Estimates from a network trained on simulations for known or invented materials

Calculations on Cu8Co (#139) with ML-r2SCAN meta-GGA yield an elastic tensor component C66 of 26 GPa. Calculations on Sc15Ga10Ni2Pd (P2/m) with ML-r2SCAN meta-GGA yield an elastic tensor component C66 of 60 GPa. With ML-r2SCAN meta-GGA, we obtain for Zn8Cu4Sc (#139) an elastic tensor component C66 of 32 GPa. With ML-r2SCAN meta-GGA, we obtain for La5Rh2Ge (I4/mcm) an elastic tensor component C66 of 15 GPa. Calculations on InMg2Pt2PdZr3 (#38) with ML-r2SCAN meta-GGA yield an elastic tensor component C66 of 70 GPa. Calculations on Sc2Ag2La (#129) with ML-r2SCAN meta-GGA yield an elastic tensor component C66 of 24 GPa. Calculations on LaMo16O44 (Pc) with ML-r2SCAN+U yield an elastic tensor component C66 of 40 GPa. With ML-r2SCAN meta-GGA, we obtain for Cu4CaSi2 (#65) an elastic tensor component C66 of 64 GPa.